Estimates, from a fitted model

For each compound: ML-estimated total thermal conductivity [W/m·K]; ML-estimated bulk modulus B [GPa]
Mg₃Al₂C₃O₁₂ (Ia3̄d) = 4.06 130
Cu3TaS3.77Te0.23 = 3.00 45
SrHClO = 2.77 36
AgPrSO = 1.76 80
Nb₄Sb₄Sn = 3.83 100
Hg0.97Be0.03Te (F-43m) = 1.31 43
Ca₀.₈₇Sr₀.₁₃F₂ = 4.71 80
PtF = 30.4 80